Surrogate-model predictions

[ML-HSE] hexagonal La2O3 [P-3m1], N on O's site next to interstitial Mn (remark: shallow levels aren't counted): (3+/4+) level relative to the valence band maximum = 1.58 eV